Surrogate-model predictions

Calculations on hafnium substituting for gallium paired with a nitrogen interstitial in beta-Ga2O3 (C2/m) with surrogate HSE06 yield a binding energy (positive if they attract) (Hf_Ga(+1) + N_i(0) → Hf_Ga–N_i(+1)) of 0.18 eV. With ML-estimated HSE06, we obtain for substitutional Ti on the Zr site paired with one Ca atom in place of a host Zr atom at nearest-neighbour distance in HfZrO4 (Pc) (an ordered alloy) a binding energy (Fermi level at the conduction band's bottom) of -0.55 eV.